crystal & symmetry & case & theory & remark & result \\
\hline
ScF3 & Pm-3m, cubic & Li_i, in the growth environment that most promotes this defect & ML-r2SCAN with HSE06 band edges & further charges may be stable & formation energy with Fermi level in mid gap -2.24 eV \\
ZrAl3 (001)/PoO2 (111) contact & - & - & ML-r2SCAN+rVV10 with HSE06 band edges & this method failed a lab check & electron barrier -0.30 eV \\
monolayer MoTe2/Nb (110) interface & - & - & ML-r2SCAN+rVV10 with HSE06 band edges & this method failed a lab check & electron barrier 0.62 eV \\
Pt (111)/Ti-ended Ti5Si3 (10−11) & - & - & ML-r2SCAN+rVV10 & this method failed a lab check & work of separation 5.29 J/m² \\
a-La0.6Ta0.4O1.9 gate dielectric on GaAs & - & - & ML-r2SCAN with hybrid band edges & a learned potential made the glass; this method failed a lab check & electron barrier 1.96 eV \\
C10H7BrW2O2 & P-1, triclinic & - & ML-r2SCAN+rVV10 & - & hole mass 12.0 m_e \\
monolayer ZrSe2/Mg (10-10) interface & - & - & ML-r2SCAN+rVV10 with HSE06 band edges & this method failed a lab check & electron barrier 0.21 eV \\
CoAl (110)/KBr (001) & - & - & ML-r2SCAN+rVV10 & this method failed a lab check & work of separation 0.33 J/m² \\
In0.1875Al0.1875Ga0.625As/Al0.8125In0.1875P heterojunction (substrate: GaAs(001)) & - & - & ML-HSE06 + SOC & this method failed a lab check & electron barrier from the first layer into the second -0.14 eV \\
a-Al0.6Tm0.4O1.5 gate dielectric on SiGe & - & - & ML-r2SCAN with hybrid band edges & a learned potential made the glass; this method failed a lab check; 4f levels left out & electron barrier 2.23 eV \\
Pt2MoCr2Ta8Np2 (20-1) surface & C2/m, monoclinic & - & ML-DFT (r2SCAN) & - & work function 3.65 eV \\
Nb3Sr6TeP10N & C2/c, monoclinic & - & ML-DFT (r2SCAN) & - & mean linear thermal expansion at 300 K 11.4 ppm/K \\
Pr2SbO2 & I4/mmm, tetragonal & - & ML-r2SCAN+rVV10 & 4f levels left out & estimated band gap 0.00 eV \\
Sr2(O2)2·H2O & Fmm2, orthorhombic & - & ML-DFT (r2SCAN) & - & shear modulus 19.9 GPa \\
VBa2N3 & Cmce, orthorhombic & Ba–V exchange defect, charge: 0 & ML-DFT (r2SCAN) & - & energy to exchange two nearby atoms 5.97 eV \\
TiAg3TlSe4 & P-43m, cubic & - & ML-r2SCAN+rVV10 & - & hole mass 0.82 m_e \\